Estimates, from a fitted model

Columns: ML-estimated coefficient of thermal expansion [10⁻⁶/K]; ML-estimated Debye θ [kelvins]; ML-estimated thermal conductivity [W/(cm K)]; ML-estimated volume per atom [Å³]; ML-estimated incompressibility [GPa]
Ce1 H1 O2 11.7 366 0.0318 12.45 87
Al6 P1 14.0 465 0.342 18.20 81
Nd2BO2 10.6 388 0.163 15.35 126
Al1 C1 S1 Ti1 9.7 642 0.211 13.25 141
BaMoS3 13.8 256 0.0116 22.8 54
Be26 Cr1 Ho2 V4 8.8 735 0.184 10.16 132
La6S13 14.0 318 0.0186 22.9 74
Al0.66Mn0.34N 5.9 711 0.151 10.44 174
S4 Sm2 Zn1 9.7 276 0.0188 23.5 66
K2Ni2TeO6 20.2 358 0.0309 14.17 69
Bi5 C3 Cl3 O27 P6 15.6 327 0.0119 13.71 55
FeRh0.21Ni0.79 11.4 390 0.69 11.98 163
RbH3SeO5 33.8 235 0.0099 13.83 18.7
Ni4ErB3O10 9.0 578 0.0421 9.54 171
LiZn0.1Si0.9 20.2 540 0.0245 16.05 49.2
Rb12 Sb4 Se13 30.1 137 0.0068 37.2 14.2